Estimates, from a fitted model

Columns: ML-estimated elastic modulus [GPa]; ML-estimated melting point [K]; ML-estimated highest optical mode frequency [meV]; ML-estimated bulk modulus [gigapascals]; ML-estimated linear thermal expansion coefficient [10⁻⁶/K]
ErV6Pt0.1Sn5.9 | 190, 1619, 39.5, 122, 10.4
BeNi0.99Au0.01 | 190, 1815, 68.3, 174, 12.4
Fe6Nb7 | 230, 1728, 39.1, 211, 9.3
LaAs12Rh4 | 180, 1460, 35.6, 128, 9.5
Zr3Hf2C3N2 | 430, 3302, 80.0, 245, 6.6
Ba3Zr2O7 | 170, 2398, 77.7, 130, 9.5
HfFeMoC3 | 370, 2195, 95.7, 269, 7.2
Ge0.08Si0.92O2 | 90, 1391, 147, 44.7, 11.7
Pt0.9Pd0.1 | 180, 1933, 24.5, 280, 9.1
FeRhTa | 260, 1876, 36.0, 240, 9.0
LaMn2O5 | 180, 1868, 90.3, 142, 9.4
Ce0.06Gd0.94 | 53, 1446, 15.6, 36.8, 11.9
Ba0.92Ni4Sb0.64Sn11.36 | 100, 1045, 25.5, 80, 15.3
BTaH9As3 | 24, 529, 345, 17.8, 22.9
Co1.79Ni0.3Mn1.01Ge0.9 | 200, 1458, 38.2, 179, 10.9
Zr3Si0.9Ge0.1C2 | 290, 2687, 76.3, 170, 7.9
SGe2 | 55, 864, 40.2, 34.2, 16.8
SiAs5 | 60, 790, 50.8, 37.4, 13.8
Ti3Al0.85Fe0.25C1.8 | 290, 2341, 80.0, 171, 9.0
Cs0.01K0.99B5.67 | 240, 2060, 150, 128, 10.0
CsHoO2 (space group R-3m) | 120, 2043, 58.7, 87, 12.7
Ti2Nb3C4N | 480, 3071, 88.1, 279, 7.8
Zr0.04Ti0.96N0.98 | 460, 3077, 74.4, 300, 9.2
Ir13Sb126 | 80, 915, 23.0, 63, 12.7
ZrTi2Ge3 | 210, 1934, 40.7, 130, 10.4
Ti0.17Hf0.83B2 | 548, 3436, 106, 255, 6.1
Ta0.5La0.5C | 230, 2813, 94.9, 161, 6.8
Nb3TiN4 | 430, 2820, 72.5, 292, 7.6
HfTi4C4O | 410, 3072, 90.4, 234, 8.6
Zr0.88W0.12C | 420, 3329, 80.0, 235, 7.0
Ni4Sb10.55Si0.92Sn1.45 | 110, 937, 36.7, 85, 13.1
TiSbPd | 110, 1521, 29.9, 113, 13.3